{"compound": "amorphous Ta69La31 oxide", "method": "ML-r²SCAN with HSE06's shift", "remark": "a learned potential made the glass; this method failed a lab check", "estimated E_Tauc [eV]": 4.89}
{"compound": "amorphous Ge24Si9Te42Se25", "method": "ML-r²SCAN with HSE06's shift", "remark": "a learned potential made the glass; this method failed a lab check", "estimated E_Tauc [eV]": 0.82}
{"compound": "glassy Zr0.75Nb0.25O2.125", "method": "ML-r²SCAN with HSE06's shift", "remark": "a learned potential made the glass; this method failed a lab check", "estimated E_Tauc [eV]": 4.42}
{"compound": "amorphous Nb70Ga20B10 oxide", "method": "ML-r²SCAN with HSE06's shift", "remark": "a learned potential made the glass; this method failed a lab check", "estimated E_Tauc [eV]": 4.27}
{"compound": "glassy La0.81Zr0.19O1.595", "method": "ML-r²SCAN with HSE06's shift", "remark": "a learned potential made the glass; this method failed a lab check", "estimated E_Tauc [eV]": 5.02}
{"compound": "amorphous Zr42Si35Al23 oxide", "method": "ML-r²SCAN with HSE06's shift", "remark": "a learned potential made the glass; this method failed a lab check", "estimated E_Tauc [eV]": 5.52}
{"compound": "glassy AlSiBOxNy (Al:Si:B = 71:15:14, O:N = 83:17)", "method": "ML-r²SCAN with HSE06's shift", "remark": "a learned potential made the glass; this method failed a lab check", "estimated E_Tauc [eV]": 5.48}
{"compound": "amorphous B72Mg28 oxynitride with 42% N", "method": "ML-r²SCAN with HSE06's shift", "remark": "a learned potential made the glass; this method failed a lab check", "estimated E_Tauc [eV]": 5.17}